ML estimates for real and hypothetical materials

Crystal & Theory & Unrelaxed work of separation [J/m²] \\
\hline
monolayer Bi2Se3 in contact with NiSi2(110) & ML-r2SCAN+rVV10 & 0.42 \\
monolayer Bi2Te3 on TaS2 & ML-r2SCAN+rVV10 & 0.29 \\
monolayer BiOCl in contact with NiSi2(111) & ML-r2SCAN+rVV10 & 0.25 \\
monolayer BiOBr in contact with Ti2CCl2 & ML-r2SCAN+rVV10 & 0.23 \\
monolayer WSe2 in contact with Fe(110) & ML-r2SCAN+rVV10 & 1.19 \\
monolayer α-In2Se3 (octahedral In down) in contact with W(111) & ML-r2SCAN+rVV10 & 4.30 \\
monolayer BiOBr in contact with Cr(110) & ML-r2SCAN+rVV10 & 0.90 \\
monolayer Bi2Te3 on ZrN(100) & ML-r2SCAN+rVV10 & 1.15 \\
monolayer ZrS2 in contact with Sb(0001) & ML-r2SCAN+rVV10 & 0.28 \\
monolayer antimonene in contact with Au(111) & ML-r2SCAN+rVV10 & 0.95 \\
monolayer MoSSe (Se side down) in contact with Mg(10-10) & ML-r2SCAN+rVV10 & 0.53 \\
monolayer WS2 in contact with Hf(10-10) & ML-r2SCAN+rVV10 & 2.38 \\